Properties predicted by machine learning for materials that may not exist

CoIn2Se4 (space group C2/m, monoclinic) | ML-HSE06+D3 | formation energy from the elements -0.5 eV atom⁻¹
orthorhombic Na2PtO2(001) with a tetragonal Cu2CdSiTe4(110) overlayer | ML-r²SCAN+rVV10 with HSE06 band edges | valence band lineup (Cu2CdSiTe4 measured from Na2PtO2) 0.0 eV
Ge12Si12O47S (space group P1, triclinic) | ML-r²SCAN | estimated VBM–CBM gap 3.8 eV
hexagonal MnAs(10-10) with a hexagonal V2AlC(0001) overlayer | ML-r²SCAN+rVV10 (remark: this method failed a lab check) | work of separation (WoS) 3.4 J m-2
lead hydroxybromide (space group Pnma, orthorhombic) | ML-r²SCAN (remark: without LO-TO splitting) | highest Γ-point phonon frequency 3775 1/cm
rhombohedral RbNdO2(0001) with a monoclinic Ta2O5(100) overlayer | ML-r²SCAN+rVV10 (remark: this method failed a lab check) | work of separation (WoS) 0.3 J m-2
beryllium carbide (space group Fm-3m, cubic), H at an interstitial site (H_i), growth conditions giving the lowest defect formation energy | ML-r²SCAN with HSE06 band edges (remark: further charges may be stable) | defect formation energy with EF halfway between the VBM and CBM 3.2 eV
Pt7Zn5As (space group Imm2, orthorhombic) | ML-r²SCAN | plasma frequency 3.9 eV
C10H12FNO3 (space group P21, monoclinic) | ML-r²SCAN+rVV10 | electron effective mass 7 m0
In2GaF5 (space group C2/c, monoclinic), Ga-site Mg (Mg_Ga) | ML-DD-RSH-CAM (remark: further charges may be stable) | acceptor ionization energy (-/0) 1.2 eV
Y7Zn4GaAg2Sn (space group P4/mbm, tetragonal) | ML-r²SCAN | formation energy from the elements -0.5 eV atom⁻¹
amorphous Se40Sb27As20Ge13 | ML-HSE06 (remark: a learned potential made the glass) | estimated electronic gap not counting tail states 1.7 eV
InSbTe2 (space group R3m, rhombohedral) | ML-r²SCAN+rVV10 | G 16 GPa
H-terminated diamond(001) contacted by CoGa3 | ML-r²SCAN with HSE06 band edges (remark: this method failed a lab check) | n-type SBH 4.9 eV
Mg14AuTiO16 (space group Pnma, orthorhombic) | ML-r²SCAN+U | electron effective mass 1.0 m0
ordered Sc0.5Al0.5N (space group Pmc21, orthorhombic), Sc-site Fe (Fe_Sc) | ML-r²SCAN with HSE06 band edges (remark: further charges may be stable) | acceptor ionization energy (-/0) 3.0 eV
LaPt3Al2 (space group Cmcm, orthorhombic) | ML-PBEsol | bulk elastic modulus 141 GPa
amorphous Al41Co32Si27 oxide | ML-r²SCAN with HSE06's shift (remark: a learned potential made the glass; this method failed a lab check) | estimated Tauc optical gap 4.3 eV
Mg9Cu2GeIrPd6 (space group P4/nmm, tetragonal) | ML-r²SCAN | G 38 GPa
Be4Nb2Al3GeB12 (space group P2/m, monoclinic) | ML-r²SCAN | estimated VBM–CBM gap 0.0 eV
Pt(111) on top of K-terminated KMgF3(001) | ML-r²SCAN+rVV10 with HSE06 band edges | n-type SBH 6.3 eV
ordered Zn0.5Cd0.5Te (space group P21, monoclinic), Zn diffusion via vacancies, ion charge: 2, path: the easiest | ML-r²SCAN+rVV10 on a learned potential's paths | Em 1.1 eV
GeSiSe3 (space group C2/m, monoclinic), Se-site F (F_Se) | ML-HSE06 (remark: further charges may be stable) | acceptor ionization energy (-/0) 0.8 eV
amorphous Fe53Nb13Ta21Si13 | ML-r²SCAN (remark: a learned potential made the glass; the modulus is about 15% above a fully relaxed glass's) | Young's modulus (Y) 155 GPa